Predictions of a model fitted to DFT for materials that may not exist (not calculations).

## W3Ru3Gd3Li6O22 (No. 62), T/K = 300
ML-r2SCAN results
lattice thermal conductivity (c): 3.7 W/(m K)

## trigonal LiKSO4
ML-r2SCAN results
mean phonon frequency: 461 cm-1